## BiH15C14O8 (P2/m), neutral V_O, O-rich limit
ML-r2SCAN meta-GGA results
ΔE_f: 3.24 eV

## AuGaSe (Pbcn), neutral V_Se, Se-rich limit
ML-r2SCAN meta-GGA results
ΔE_f: 2.59 eV